Approximate values from a learned model for known or invented materials (not simulated directly).

Zr5TaGe12 [F222] | ML-r²SCAN | predicted electronic band gap: 0.0 eV
Rb2SeI6 [I4/m] | ML-r2SCAN+rVV10 | predicted electronic band gap: 1.3 eV
Tb2Mn5Sn3 [P4/nmm] | ML-r²SCAN (remark: 4f levels left out) | predicted electronic band gap: 0.0 eV
Ti12Cu3AgPd10 [P-1] | ML-r²SCAN | predicted electronic band gap: 0.0 eV
AgIr8Pt3W3Au [C2/m] | ML-r²SCAN | predicted electronic band gap: 0.0 eV
MnSi6Ni12Sn3Ir [C2/m] | ML-r²SCAN | predicted electronic band gap: 0.0 eV
LiWO2(PO4) [Pna21] | ML-r²SCAN | predicted electronic band gap: 3.6 eV
AgGaSiO4 [R3c] | ML-r2SCANh | predicted electronic band gap: 3.6 eV
LiRhAl2 [Cmme] | ML-r²SCAN | predicted electronic band gap: 0.0 eV
Y2NiPd3Sb4 [P-4m2] | ML-r²SCAN | predicted electronic band gap: 0.0 eV
nickel(II) metaphosphate [C2] | ML-r2SCAN+rVV10 | predicted electronic band gap: 2.8 eV
SrTh13RuS13 [Cmcm] | ML-r2SCAN+rVV10 | predicted electronic band gap: 0.0 eV
Pb2OBrF [Cmme] | ML-r²SCAN | predicted electronic band gap: 2.9 eV
BaAuCuGeTe4 [P31] | ML-r²SCAN | predicted electronic band gap: 0.6 eV
Zr2Co2Cu3 [C2/m] | ML-r²SCAN | predicted electronic band gap: 0.0 eV
CaZr3N4 [I4/mmm] | ML-r2SCAN+rVV10 | predicted electronic band gap: 0.0 eV